cubic YN (Fm-3m, cubic) by ML-r²SCAN -> vibrational contribution to the free energy at 50 K 55 meV per atom
rhombohedral Sr3AlInGaGe2 (R-3m, rhombohedral) by ML-r²SCAN -> vibrational contribution to the free energy at 50 K 23 meV per atom
Ti4Zn2N (Fd-3m) by ML-r²SCAN -> vibrational contribution to the free energy at 50 K 47 meV per atom
monoclinic AsO2F (C2/c, monoclinic) by ML-r²SCAN -> vibrational contribution to the free energy at 50 K 77 meV per atom
monoclinic U6Fe3NiBi6Pt2 (C2/m, monoclinic) by ML-r²SCAN -> vibrational contribution to the free energy at 50 K 18 meV per atom
monoclinic ordered Zn0.5Mg0.5S (Cm, monoclinic) by ML-r²SCAN -> vibrational contribution to the free energy at 50 K 42 meV per atom
monoclinic Sr2Ti2PbO8 (C2/m, monoclinic) by ML-r²SCAN -> vibrational contribution to the free energy at 50 K 61 meV per atom
tetragonal Ag4ZrO4 (I-42m, tetragonal) by ML-r2SCAN+rVV10 -> vibrational contribution to the free energy at 50 K 43 meV per atom
tetragonal Ti12S5 (I-4, tetragonal) by ML-r²SCAN -> vibrational contribution to the free energy at 50 K 47 meV per atom
RhIrSe (P213) by ML-r²SCAN -> vibrational contribution to the free energy at 50 K 31 meV per atom
NiTi4S8 (F-43m) by ML-r²SCAN -> vibrational contribution to the free energy at 50 K 44 meV per atom
monoclinic TiVGe3As3N4 (P2_1, monoclinic) by ML-r²SCAN -> vibrational contribution to the free energy at 50 K 61 meV per atom
rhombohedral Bi2NiPtO6 (R-3, rhombohedral) by ML-r²SCAN -> vibrational contribution to the free energy at 50 K 56 meV per atom
monoclinic Sr2FeTaO6 (P2_1/c, monoclinic) by ML-r2SCAN+U -> vibrational contribution to the free energy at 50 K 57 meV per atom
tetragonal CdAl2Se4 (P-42m, tetragonal) by ML-r2SCAN+rVV10 -> vibrational contribution to the free energy at 50 K 34 meV per atom
Mn4Te3Se (R3m) by ML-r2SCAN+rVV10 -> vibrational contribution to the free energy at 50 K 23 meV per atom
triclinic Fr2(OH)Cl (P1, triclinic) by ML-r²SCAN -> vibrational contribution to the free energy at 50 K 74 meV per atom
tetragonal In2LaP3O12 (P-42m, tetragonal) by ML-r²SCAN -> vibrational contribution to the free energy at 50 K 87 meV per atom
AgGaS2 (Pna21) by ML-r²SCAN -> vibrational contribution to the free energy at 50 K 35 meV per atom
hexagonal Ba7Cl2F12 (P-6, hexagonal) by ML-r²SCAN -> vibrational contribution to the free energy at 50 K 32 meV per atom
rhombohedral CdAl4As4Se (R3m, rhombohedral) by ML-r2SCAN+rVV10 -> vibrational contribution to the free energy at 50 K 40 meV per atom
monoclinic Cu2Si2O5 (C2, monoclinic) by ML-r2SCAN+U -> vibrational contribution to the free energy at 50 K 85 meV per atom
triclinic Ca3Bi2Te7O5 (P1, triclinic) by ML-r²SCAN -> vibrational contribution to the free energy at 50 K 32 meV per atom
Cs2BaTe4 (C2/m) by ML-r2SCAN+rVV10 -> vibrational contribution to the free energy at 50 K 11 meV per atom
tetragonal PrCu2Al2 (I4/mmm, tetragonal) by ML-r²SCAN -> vibrational contribution to the free energy at 50 K 33 meV per atom
cubic Cs2AlAg2GeF9 (Fm-3m, cubic) by ML-r²SCAN -> vibrational contribution to the free energy at 50 K 39 meV per atom
orthorhombic Rb2SeO4 (Fddd, orthorhombic) by ML-r²SCAN -> vibrational contribution to the free energy at 50 K 55 meV per atom
orthorhombic Ag2GeTe3 (Imm2, orthorhombic) by ML-r2SCAN+rVV10 -> vibrational contribution to the free energy at 50 K 18 meV per atom
TaO2N (C2/c) by ML-r²SCAN -> vibrational contribution to the free energy at 50 K 78 meV per atom
SnPbO2 (Pnnm) by ML-r²SCAN -> vibrational contribution to the free energy at 50 K 43 meV per atom
trigonal Tm2O2(CN2) (P-3m1, trigonal) by ML-r²SCAN -> vibrational contribution to the free energy at 50 K 86 meV per atom
orthorhombic DyYTh2Al4N2O10 (Pmc2_1, orthorhombic) by ML-r²SCAN -> vibrational contribution to the free energy at 50 K 73 meV per atom